Estimated by a model fitted to DFT

Calculations on a complex of an Ag_Zn substitution and a missing Zn atom in wurtzite ZnO (P63mc) with estimated HSE06 yield a binding energy with pair and constituents neutral of 0.8 eV. Calculations on the Cl_N-Fe_i pair in h-BN (P63/mmc) with surrogate HSE06 (remark: shallow levels aren't counted) yield a +2/+1 thermodynamic level (from VBM) of 2.25 eV. With estimated HSE06, we obtain for a complex of a missing magnesium atom and an extra, interstitial copper atom in periclase (MgO) a binding energy, neutral complex from neutral partners of 10.16 eV. Calculations on the Ca_Hf-Fe_Hf complex in monoclinic HfO2 (P21/c) with ML-predicted HSE06 (remark: shallow levels aren't counted) yield a E(-2/-3) − E_VBM of 1.8 eV.